Machine-learning estimates, not calculations

Calculations on InGaP2(100) [zincblende (110)] covered by NdPt2(110) with ML-predicted r2SCAN+rVV10 (remark: this method failed a lab check: work of separation) yield a work of separation (WoS) of 2.17 J/m².

With ML-predicted r2SCAN+rVV10, we obtain for NbSe3(001) covered by Ni3Si(110) a work of separation (WoS) of 2.44 J/m².

Calculations on Fd-3m ZrW2(111) on P6/mmm La10Si8O3(10-10) with ML-predicted r2SCAN+rVV10 yield a work of separation (WoS) of 3.42 J/m².

With ML-predicted r2SCAN+rVV10, we obtain for LaSeF(10-12) covered by GeS(100) a work of separation (WoS) of 0.74 J/m².

Calculations on K2S(110) covered by ZrB12(110) with ML-predicted r2SCAN+rVV10 (remark: this method failed a lab check: work of separation) yield a work of separation (WoS) of 1.61 J/m².

Calculations on LaPb3(111) covered by Ti(0001) with ML-predicted r2SCAN+rVV10 yield a work of separation (WoS) of 2.56 J/m².

Calculations on Ni3Sn4(001) covered by LaCd(100) with ML-predicted r2SCAN+rVV10 yield a work of separation (WoS) of 2.44 J/m².

Calculations on KInTe2(100) covered by YZn(111) with ML-predicted r2SCAN+rVV10 (remark: this method failed a lab check: work of separation) yield a work of separation (WoS) of 1.6 J/m².